Output of a DFT surrogate (not calculations).

* monoclinic LaTaO₄(001)/cubic Dy₂O₃(110) interface: ML-r2SCAN+rVV10 with HSE06 band edges (remark: 4f levels left out) valence band offset ΔEv (positive if lower in Dy₂O₃) 0.06 eV
* orthorhombic CaNb₂O₆(100)/tetragonal SrS₂(001) interface, fit 2: ML-r2SCAN+rVV10 with HSE06 band edges valence band offset ΔEv (positive if lower in SrS₂) -0.13 eV
* hexagonal AlN(112̄0)/orthorhombic BaCeO₃(001) interface: ML-r2SCAN+rVV10 with HSE06 band edges valence band offset ΔEv (positive if lower in BaCeO₃) 0.89 eV
* orthorhombic BaCeO₃(101)/tetragonal Zr₃GeO₈(001) interface: ML-r2SCAN+rVV10 with HSE06 band edges valence band offset ΔEv (positive if lower in Zr₃GeO₈) 1.00 eV
* orthorhombic BaTiO₃(100)/trigonal MgCl₂(0001) interface: ML-r2SCAN+rVV10 with HSE06 band edges valence band offset ΔEv (positive if lower in MgCl₂) 2.15 eV
* Fm-3m Li3Sb(100) on P63/mmc YSF(10-10), fit 2: ML-r2SCAN+rVV10 with HSE06 band edges valence band offset ΔEv (positive if lower in YSF) 3.34 eV
* trigonal SrMg₂Sb₂(101̄1)/cubic Si(111) interface, fit 2: ML-r2SCAN+rVV10 with HSE06 band edges valence band offset ΔEv (positive if lower in Si) -0.12 eV
* hexagonal MoS₂(0001)/cubic Ca₃PN(110) interface: ML-r2SCAN+rVV10 with HSE06 band edges valence band offset ΔEv (positive if lower in Ca₃PN) -1.04 eV
* P-4m2 CdZnTe2(001) [zincblende (100)] on Pnma SrH2(001): ML-r2SCAN+rVV10 with HSE06 band edges valence band offset ΔEv (positive if lower in SrH₂) 1.54 eV
* Fd-3m C(111) on P42/mnm SnO2(110): ML-r2SCAN+rVV10 with HSE06 band edges valence band offset ΔEv (positive if lower in SnO₂) 1.36 eV
* Pnma ScAlO3(100) on P-3m1 SrMg2Sb2(0001): ML-r2SCAN+rVV10 with HSE06 band edges valence band offset ΔEv (positive if lower in SrMg₂Sb₂) -4.14 eV
* tetragonal PbClF(001)/tetragonal BaTiO₃(110) interface: ML-r2SCAN+rVV10 with HSE06 band edges valence band offset ΔEv (positive if lower in BaTiO₃) -0.32 eV
* Pmn21 Ag3PS4(010) on P63/mmc BN(0001): ML-r2SCAN+rVV10 with HSE06 band edges valence band offset ΔEv (positive if lower in BN) 0.68 eV
* C2/c SrSiO3(11-1) on P63/mmc MoS2(0001): ML-r2SCAN+rVV10 with HSE06 band edges valence band offset ΔEv (positive if lower in MoS₂) -2.35 eV
* cubic PbSe(110)/rhombohedral Te₄O₉(0001) interface: ML-r2SCAN+rVV10 with HSE06 band edges valence band offset ΔEv (positive if lower in Te₄O₉) 2.99 eV
* tetragonal CuGaS₂(101)/monoclinic Ag₂ZnSiO₄(010) interface: ML-r2SCAN+rVV10 with HSE06 band edges valence band offset ΔEv (positive if lower in Ag₂ZnSiO₄) 1.11 eV
* cubic K₂SnCl₆(110)/orthorhombic GeS(100) interface: ML-r2SCAN+rVV10 with HSE06 band edges valence band offset ΔEv (positive if lower in GeS) -3.23 eV
* R-3m CdCN2(11-20) on Pmn21 Cu2CdGeS4(010): ML-r2SCAN+rVV10 with HSE06 band edges valence band offset ΔEv (positive if lower in Cu₂CdGeS₄) -0.26 eV
* trigonal Mg₃Sb₂(0001)/orthorhombic Si₂N₂O(110) interface: ML-r2SCAN+rVV10 with HSE06 band edges valence band offset ΔEv (positive if lower in Si₂N₂O) 3.16 eV
* orthorhombic Y₃GaO₆(110)/cubic KF(100) interface: ML-r2SCAN+rVV10 with HSE06 band edges valence band offset ΔEv (positive if lower in KF) 2.90 eV
* tetragonal Rb₂HgO₂(001)/rhombohedral Al₂O₃(011̄2) interface, fit 2: ML-r2SCAN+rVV10 with HSE06 band edges valence band offset ΔEv (positive if lower in Al₂O₃) 1.24 eV
* trigonal Sm₂O₂S(011̄1)/cubic PrN(100) interface, fit 2: ML-r2SCAN+rVV10 with HSE06 band edges (remark: 4f levels left out) valence band offset ΔEv (positive if lower in PrN) -1.78 eV
* cubic Sc₂O₃(110)/tetragonal ZnGeAs₂(110) interface: ML-r2SCAN+rVV10 with HSE06 band edges valence band offset ΔEv (positive if lower in ZnGeAs₂) -3.30 eV
* trigonal Pd₃P₂S₈(0001)/tetragonal YVO₄(100) interface: ML-r2SCAN+rVV10 with HSE06 band edges valence band offset ΔEv (positive if lower in YVO₄) 1.16 eV